Surrogate-model predictions (not calculations):

compound	symmetry	case	functional	remark	result
In0.3125Al0.625Ga0.0625As/AlAsSb (Sb fraction 0.6875) heterojunction, pseudomorphic on InP(001)	-	-	ML-HSE06 with spin–orbit coupling	this method failed a lab check	electron barrier from the first layer into the second 0.22 eV
LiMo2N3(10-10) surface	P6_3/mcm	-	ML-PBEsol	-	surface energy 2.65 J/m²
non-crystalline aluminum silicon barium oxide (Si/(Al+Si+Ba) = 0.19, Ba/(Al+Si+Ba) = 0.05)	-	-	ML-r2SCAN+rVV10	a learned potential made the glass	formation energy -3.17 eV/atom
Y2GeS4	C2/m	Va_S^0 center, S-rich	ML-r2SCAN+rVV10	-	formation energy 3.64 eV